| Formula | Symmetry | Case | Functional | Remark | Result |
|---|---|---|---|---|---|
| glassy Si78N11H11 (at.%, density 2.136 g/cm³) | - | - | ML-r²SCAN+rVV10 | a learned potential made the glass | ΔE_f 0.06 eV per atom |
| PbFCl-type BaHCl(001)/cubic BAs(110) | - | - | ML-r²SCAN+rVV10 with HSE06 band edges | - | hole barrier from BaHCl into BAs -1.09 eV |
| amorphous B91Sr9 oxynitride with 62% N | - | - | ML-r²SCAN+rVV10 | a learned potential made the glass | mass density 2.48 g/cm³ |
| YBa2SbO6 | Fm-3m | Mo_Sb | ML-r²SCAN with HSE06 band edges | further charges may be stable | trap level E_t − E_v (0/-1) 4.18 eV |
| Pt4Li2O9 | C2/m | - | ML-r²SCANh | without LO-TO splitting | top zone-centre optical mode 683 1/cm |
| Hf3Ca4Ba2O10Se2 | Cmce | - | ML-DD-r²SCANH with spin-orbit coupling | - | predicted band-gap energy 4.36 eV |
| Re3B2 | P4/mbm | neutral V_B, B-rich conditions | ML-r2SCAN | - | formation enthalpy 0.75 eV |
| Ge8Bi3Te4 | C2/m | - | ML-r²SCAN+rVV10 | - | heat of formation 0.04 eV per atom |
| Hg2PbF8 | I-42m | Hg vacancy migration, ion charge: 1, path: the easiest | ML-HSE06 on a learned potential's paths | - | migration barrier E_m 1.11 eV |
| amorphous SiO2/HfO2 with a mixed-oxide dipole layer (50% Sn, 50% W) | - | - | ML-r2SCAN | a learned potential made the glass; this method failed a lab check; the HfO2 is largely crystalline | change in threshold voltage -0.218 V |
| Mn | I-43m | dilute Sb dopant | ML-r2SCAN | - | solution enthalpy referenced to the pure solute element -0.29 eV |
| amorphous HfO2 with an Os3Zn overlayer | - | - | ML-r2SCAN | a learned potential made the glass | unrelaxed W_ad 1.70 J m-2 |
| YSc2In3CoSn2 | I41/amd | - | ML-r2SCAN | - | heat of formation -0.54 eV per atom |
| Fe2AlZr2AsO9 | Pbam | - | ML-r²SCAN+U | - | G 75 GPa |
| glassy Ge15As28Sb34Te23 | - | - | ML-r²SCAN+D3 | a learned potential made the glass | predicted energy gap excluding band tails 1.02 eV |
| glassy (Ta2O5)0.242(TiO2)0.46(HfO2)0.298 | - | - | ML-r2SCAN | a learned potential made the glass | static relative permittivity ε_r 21.6 |